Estimates, from a fitted model

# ML-estimated energy gap [eV]; ML-estimated formation enthalpy [eV/atom]; ML-estimated total thermal conductivity [W/mK]; ML-estimated Debye temperature [K]
Bi₀.₉₈Na₀.₀₂FeO₃ (bismuth sodium iron oxide) is 2.23 -1.49 3.6 310
Ga₂SiS₅ is 3.52 -0.95 2.5 310
Na5GdMo3.4W0.6O16 is 3.47 -2.34 1.7 340
Sr₅VSb₅ (strontium vanadium antimonide) is 0.45 -0.97 1.1 200
Sr₂Cr₀.₉₉B₀.₀₁O₄ is 0.33 -2.86 2.7 460
Nb₂ScNO₅ is 2.52 -2.86 3.1 540
CsNi0.3Cu0.7I3 is 0.88 -0.89 0.39 110
Ho₆MgSi₂Se₁₄ is 2.03 -1.63 0.78 240
Ni₃B₁.₉₈Al₀.₀₂O₆ is 3.97 -1.91 6.7 630
Ba(NaO)2 is 4.38 -2.07 3.5 380
VSb3Mo6O25 is 2.09 -1.87 1.9 320
Bi₂SeCl₂O₁₁ is 4.30 -0.57 1.0 230
Ge₁.₂Si₁.₈N₄ is 4.50 -0.86 28 780
Rb2HfCl6 is 5.25 -2.30 0.9 160
LiBiBr₄ (lithium bismuth bromide) is 2.87 -1.05 0.41 130
BaNa₂Si₃.₉₉Ge₀.₀₁ is 1.16 -0.24 1.5 290
CuEuPSe₄ is 1.84 -0.86 1.2 190
Ga3Ag3Se6As2 is 1.66 -0.42 0.53 200
Na₂In₂Sn₀.₀₈Si₀.₉₂S₆ is 3.24 -1.01 1.3 230
CdLiSbS₄ is 2.40 -0.67 1.4 220
NaNb₃Bi₄O₁₂ is 3.05 -2.09 1.1 320
Li₀.₈Rb₀.₂OsO₃ (lithium rubidium osmium oxide) is 0.10 -1.51 5.7 440
InBa₃S₄Br is 3.38 -2.03 0.9 220
GaAgSnS₄ (gallium silver tin sulfide) is 2.35 -0.60 0.9 230